Task: estimate the ML-r2SCAN+rVV10 result for Sr (111) in contact with B-terminated HfB2 (0001) (remark: this method failed a lab check).
Answer: contact angle 0 degrees

Task: estimate the ML-r2SCAN result for AgMn2ScTe4 (R3m, #160).
Answer: largest atomic moment 4 μB